{"compound": "a-SiO₂/a-HfO₂ (oxide layer: 75% Y + 25% Tc)", "method": "ML-r2SCAN", "remark": "a learned potential made the glass; this method failed a lab check; the HfO2 is largely crystalline", "threshold shift [V]": -0.36}
{"compound": "a-SiO₂/a-HfO₂ (oxide layer: 75% Nd + 25% Y)", "method": "ML-r2SCAN", "remark": "a learned potential made the glass; this method failed a lab check; the HfO2 is largely crystalline", "threshold shift [V]": -0.54}
{"compound": "a-SiO₂/a-HfO₂ (oxide layer: 75% Sn + 25% Rb)", "method": "ML-r2SCAN", "remark": "a learned potential made the glass; this method failed a lab check; the HfO2 is largely crystalline", "threshold shift [V]": -0.59}
{"compound": "amorphous SiO2/HfO2 with an oxide layer of 75% Sn and 25% Ta", "method": "ML-r2SCAN", "remark": "a learned potential made the glass; this method failed a lab check; the HfO2 is largely crystalline", "threshold shift [V]": -0.09}